Estimates, from a fitted model

# ML-estimated enthalpy of formation ΔH_f [eV/atom]; ML-estimated total thermal conductivity [W/(cm K)]; ML-estimated Debye temperature [K]; ML-estimated volume per atom [Å³ per atom]; ML-estimated linear thermal expansivity [10⁻⁶/K]
SrBr$_{2}$O$_{6}$: -0.82, 0.0163, 260, 16.37, 34
CN$_{3}$: 0.59, 0.078, 290, 12.41, 34
CsI5O14: -0.48, 0.0105, 200, 16.73, 32
NaB$_{3}$S$_{5}$: -0.68, 0.0367, 290, 19.56, 18
CeGeO$_{4}$: -2.84, 0.080, 440, 12.67, 5.9
MnGe$_{3}$: -0.05, 0.098, 370, 16.02, 17
NaCoH$_{3}$SO$_{6}$: -1.49, 0.0199, 430, 9.95, 18
HoHO2: -2.91, 0.0354, 400, 10.92, 11